Properties predicted by machine learning (not calculations):

When antisite P on the Be sublattice (P_Be) in CaMgBe4P4 (calcium magnesium beryllium phosphide) (P2/m) is calculated with ML-HSE (remark: further charges may be stable), the transition level above valence band (+1/0) is 0.9 eV.
We ran ML-r2SCAN with HSE06 band edges on Ho on Ca's site in Ca3HfZr2N6 (C2/m) (remark: further charges may be stable; 4f levels left out) and found that its transition level above valence band (+1/0) is 1.4 eV.
When a H-on-O substitution (H_O) in InGaO3 (indium gallium oxide) (P6_3/mmc) is calculated with ML-r2SCAN with HSE06 band edges (remark: further charges may be stable), the transition level above valence band (+1/0) is 3.2 eV.
We ran ML-r2SCAN with HSE06 band edges on a F-on-O substitution (F_O) in CaAs2O6 (P-31m) (remark: further charges may be stable) and found that its transition level above valence band (+1/0) is 4.4 eV.
We ran ML-r2SCAN with HSE06 band edges on an O-on-N substitution (O_N) in BaZrN2 (barium zirconium nitride) (P4/nmm) (remark: further charges may be stable) and found that its transition level above valence band (+1/0) is 2.1 eV.
When Te vacancy in Na8N2Te (I41md) is calculated with ML-HSE (remark: further charges may be stable), the transition level above valence band (+1/0) is 1.2 eV.
When a F-on-S substitution (F_S) in GeS2 (I-42d) is calculated with ML-HSE (remark: further charges may be stable), the transition level above valence band (+1/0) is 1.8 eV.
We ran ML-HSE on a P-site vacancy (V_P) in Ga2NP (R3m) (remark: further charges may be stable) and found that its transition level above valence band (+1/0) is 1.1 eV.
We ran ML-HSE on Li at an interstitial site (Li_i) in La2TiS3O14 (C2) (remark: further charges may be stable) and found that its transition level above valence band (+1/0) is 3.5 eV.
We ran ML-HSE on a S-site vacancy (V_S) in Li2O2S (Pnnm) (remark: further charges may be stable) and found that its transition level above valence band (+1/0) is 0.8 eV.
We ran ML-HSE on antisite Au on the Ni sublattice (Au_Ni) in NiAu2F8 (nickel gold fluoride) (Cmme) (remark: further charges may be stable) and found that its transition level above valence band (+1/0) is 0.8 eV.
When an In-site vacancy (V_In) in In4As3P (Pmm2) is calculated with ML-HSE (remark: further charges may be stable), the transition level above valence band (+1/0) is 0.6 eV.
We ran ML-HSE on a F-on-O substitution (F_O) in K3OAt (Pm-3m) (remark: further charges may be stable) and found that its transition level above valence band (+1/0) is 2.0 eV.
When a Fe-on-vanadium substitution (Fe_V) in MgV2O6 (magnesium vanadium oxide) (C2/m) is calculated with ML-HSE (remark: further charges may be stable), the transition level above valence band (+1/0) is 0.9 eV.
We ran ML-r2SCAN+rVV10 with HSE06 band edges on a F-on-S substitution (F_S) in PtSO4 (C2/c) (remark: further charges may be stable) and found that its transition level above valence band (+1/0) is 0.6 eV.
We ran ML-r2SCAN+rVV10 with HSE06 band edges on a Rh-site vacancy (V_Rh) in Rh(BF4)F2 (P-1) (remark: further charges may be stable) and found that its transition level above valence band (+1/0) is 0.5 eV.